ML-r2SCAN predicts that Rb3MnH5 (I4/mcm) has a ΘD from the first moment of the phonon DOS of 823 K.

ML-r2SCAN predicts that La2CrO6 (C2/c) has a ΘD from the first moment of the phonon DOS of 669 K.

ML-r²SCAN+rVV10 gives Mg(H2SO4)2(HSO4)2 (P-1) a ΘD from the first moment of the phonon DOS of 1485 K.

ML-r²SCAN+U predicts that BaCo6O11 (P63/mmc) has a ΘD from the first moment of the phonon DOS of 800 K.

ML-r2SCAN predicts that Na6UO6 (R-3m) has a ΘD from the first moment of the phonon DOS of 540 K.

ML-r²SCAN+U+rVV10 gives Fe2(TeO3)Br2 (P21/m) a ΘD from the first moment of the phonon DOS of 476 K.

ML-r²SCAN+U predicts that copper(II) tantalate (P6mm) has a ΘD from the first moment of the phonon DOS of 687 K.

ML-r²SCAN+U predicts that hexagonal potassium hexafluorogermanate (P63mc) has a ΘD from the first moment of the phonon DOS of 513 K.

ML-r²SCAN+rVV10 predicts that MgInF3 (C2/m) has a ΘD from the first moment of the phonon DOS of 469 K.

ML-r2SCAN gives Na3Li3UO6 (R-3m) a ΘD from the first moment of the phonon DOS of 642 K.

ML-r2SCAN predicts that BaGeN2 (Pna21) has a ΘD from the first moment of the phonon DOS of 644 K.

ML-r2SCAN predicts that Al2SbP (I-42d) has a ΘD from the first moment of the phonon DOS of 478 K.

ML-r2SCAN predicts that Lu2Cr3O12 (C2/c) has a ΘD from the first moment of the phonon DOS of 781 K.

ML-r²SCAN+U predicts that VClF2 (C2/m) has a ΘD from the first moment of the phonon DOS of 516 K.

ML-r2SCAN predicts that LiCa4(BO3)3 (Ama2) has a ΘD from the first moment of the phonon DOS of 929 K.

ML-r2SCAN predicts that Ca2YScAg2S6 (P3) has a ΘD from the first moment of the phonon DOS of 340 K.

ML-r²SCAN+U+rVV10 gives MgCuO4 (R-3m) a ΘD from the first moment of the phonon DOS of 753 K.

ML-r²SCAN+U gives Ba3Ca2V4O14F2 (C2/m) a ΘD from the first moment of the phonon DOS of 667 K.

ML-r2SCAN gives Bi2Sn2S5 (P-1) a ΘD from the first moment of the phonon DOS of 265 K.

ML-r²SCAN+rVV10 predicts that Sb2Cl5 (P21/m) has a ΘD from the first moment of the phonon DOS of 260 K.

ML-r2SCAN predicts that Cs2B3As3H16 (P21/m) has a ΘD from the first moment of the phonon DOS of 1834 K.

ML-r2SCAN gives BaGa4As2O12 (I4/m) a ΘD from the first moment of the phonon DOS of 774 K.

ML-r²SCAN+U gives SrSnTeO6 (P312) a ΘD from the first moment of the phonon DOS of 718 K.

ML-r2SCAN predicts that Y2Se2S (Cmcm) has a ΘD from the first moment of the phonon DOS of 298 K.

ML-r²SCAN+U predicts that NiPbO3 (P-1) has a ΘD from the first moment of the phonon DOS of 604 K.

ML-r2SCAN gives lanthanum orthoantimonate (C2/c) a ΘD from the first moment of the phonon DOS of 659 K.

ML-r²SCAN+U gives La3AcTi4O14 (R-3m) a ΘD from the first moment of the phonon DOS of 617 K.

ML-r²SCAN+rVV10 predicts that C6H4Cl2CsN2S (P21/m) has a ΘD from the first moment of the phonon DOS of 1646 K.

ML-r²SCAN+U predicts that FeTiTaO6 (C2/c) has a ΘD from the first moment of the phonon DOS of 727 K.

ML-r²SCAN+U gives TmCr2InO6 (P-3m1) a ΘD from the first moment of the phonon DOS of 710 K.

ML-r2SCAN gives Ca3Ru2Se2O6 (Pm) a ΘD from the first moment of the phonon DOS of 566 K.

ML-r²SCAN+rVV10 gives SnTe2S6 (C2/m) a ΘD from the first moment of the phonon DOS of 349 K.